Surrogate-model predictions

{"formula": "HfO2", "sg": "Pca21", "case": "Mn on Hf's site next to Si on Hf's site", "xc": "ML-HSE06", "remark": "shallow levels aren't counted", "transition level above valence band (-3/-4) [eV]": 5.47}
{"formula": "wurtzite ZnO", "case": "complex of a substitutional Ga impurity at the Zn site and C at an interstitial site", "xc": "ML-predicted HSE06", "binding energy (positive if they attract) (Ga_Zn(+1) + C_i(+2) → Ga_Zn–C_i(+3)) [eV]": -1.18}
{"formula": "wurtzite GaN", "sg": "P63mc", "case": "complex of a Ga vacancy defect and a N self-interstitial", "xc": "ML-predicted HSE06", "binding energy (positive if they attract) (v_Ga(-2) + N_i(0) → v_Ga–N_i(-2)) [eV]": 3.19}
{"formula": "hafnium zirconium oxide (HfZrO4)", "sg": "Pc", "case": "complex of a substitutional C impurity at the Hf site and a substitutional Sr impurity at the Zr site, long-range-ordered alloy", "xc": "ML-HSE06", "binding energy (positive if they attract) (C_Hf(+1) + Sr_Zr(0) → C_Hf–Sr_Zr(+1)) [eV]": 1.8}